# Machine-learning estimates for materials that may not exist (not first-principles results)

We ran ML-DFT-r2SCAN on melt-quenched amorphous Si–B–Y–O (17.2 at.% Si, 14.3 at.% B, 5.1 at.% Y and 63.4 at.% O) (remark: a learned potential made the glass) and found that its static k value is 5.4.

When a-Ga-Se-Bi (34 at.% Se and 17 at.% Bi, balance Ga) is calculated with ML-DFT-r2SCAN (remark: a learned potential made the glass), the static k value is 19.

We ran ML-DFT-r2SCAN on amorphous Mo40Ta34La26 oxide (remark: a learned potential made the glass) and found that its static k value is 17.

We ran ML-DFT-r2SCAN on amorphous bismuth barium oxide (Bi₀.₇₁Ba₀.₂₉O₁.₃₅₅) (remark: a learned potential made the glass) and found that its static k value is 18.

When amorphous yttrium silicon tin oxide (Y₀.₅₁Si₀.₃₇Sn₀.₁₂O₁.₇₄₅) is calculated with ML-DFT-r2SCAN (remark: a learned potential made the glass), the static k value is 12.

When amorphous indium tin germanium oxide (In₀.₄₃Sn₀.₄₁Ge₀.₁₆O₁.₇₈₅) is calculated with ML-DFT-r2SCAN (remark: a learned potential made the glass), the static k value is 14.

We ran ML-DFT-r2SCAN on amorphous Ga16Si29S32Se23 (remark: a learned potential made the glass) and found that its static k value is 9.

We ran ML-DFT-r2SCAN on a-IGZO (Ga:Zn:In = 48:35:17) (remark: a learned potential made the glass) and found that its static k value is 13.